According to ML-r²SCAN+rVV10, a Pc Ag₂ZnSiS₄(010)/P-4m2 Si₃Ge(210) [diamond structure (310)] stack (remark: this method failed a lab check) has a work of separation of 1.05 J/m².
According to ML-DFT (r2SCAN), ZnTl₆La₂Po₁₅ (P-43m) has a resistivity at 300 K of 138 μΩ cm.
According to ML-DFT (r2SCAN), SmGa₃B₄O₁₂ (R32) has a hole mass of 5.8 m_e.
According to ML-DFT (r2SCAN), the Ca-Ru-Au-Zn compound Ca₂Ru₃AuZn₄ (P-4m2) has a bulk modulus of 101 GPa.
At the ML-r²SCAN+rVV10 level, a-Nb₀.₃₇Se₀.₃₂Sb₀.₃₁ (remark: a learned potential made the glass) shows a density of 6.26 g/cm³.
At the ML-hybrid DFT (HSE06) level, La2Ag2O2SeS (P4mm) shows an electronic permittivity of 6.12.
At the ML-r²SCAN+U and HSE06 level, Cs3VF8 (P63mc) shows an electronic permittivity of 2.37.
According to an ML model of a dielectric-dependent hybrid+SOC, the junction between PbTi₀.₇₅Hf₀.₂₅O₃ and YLuO₃ on a (001) NdGaO₃ substrate (remark: this method failed a lab check) has a hole barrier from the first layer into the second of 0.57 eV.
At the ML-DFT (r2SCAN) level, the Ca-Ti-Rh compound Ca₂TiRh (P4mm) shows a plasma frequency of 2.64 eV.
At the ML-r²SCAN+rVV10 level, a-C₀.₅₇Zr₀.₂₄H₀.₁₉ (ρ = 2.452 g/cm³) (remark: a learned potential made the glass) shows a Young's modulus of 227 GPa.
At the ML-HSE06 on a learned potential's paths level, Nbᵢ migration in barium niobium rhenium oxide BaNbReO₇ (R-3) (ion charge: 2, path: the easiest) shows a migration barrier of 1.40 eV.
According to ML-r²SCAN with HSE06's shift, amorphous aluminum silicon lanthanum oxynitride (Si/(Al+Si+La) = 0.23, La/(Al+Si+La) = 0.12, N/(N+O) = 0.26) (remark: a learned potential made the glass; this method failed a lab check) has a predicted Tauc gap of 5.16 eV.
According to ML-r²SCAN+rVV10, amorphous lanthanum boron oxynitride (B/(La+B) = 0.25, N/(N+O) = 0.09) (remark: a learned potential made the glass) has a density of 5.75 g/cm³.
According to ML-DFT (r2SCAN), the lanthanum gallium phosphide LaGa₃P (P4mm) has a predicted band gap of 0.00 eV.
According to ML-r²SCAN+rVV10, amorphous Si73Al22La5 oxynitride with 46% N (remark: a learned potential made the glass) has a formation energy of -2.12 eV/atom.
According to ML-DFT (r2SCAN), the (0001) surface of In3Co2Ga9 (P3m1) has a surface energy of 0.57 J/m².